Learned estimates of DFT results for materials that may not exist (not simulated directly)

intermetallic Sc3Mg2Tc [P-3m1] / ML-DFT-r2SCAN / ρλ along the most favorable axis: 19 ×10⁻¹⁶ Ω m²
intermetallic Sc6HfGa3 [P21/m] / ML-DFT-r2SCAN / ρλ along the most favorable axis: 28 ×10⁻¹⁶ Ω m²
calcium bismuth arsenide Ca4BiAs3 [Pmmm] / ML-r²SCAN+rVV10 / ρλ along the most favorable axis: 14 ×10⁻¹⁶ Ω m²
Nb3Ta3FeGa2 [P-62m] / ML-DFT-r2SCAN / ρλ along the most favorable axis: 7 ×10⁻¹⁶ Ω m²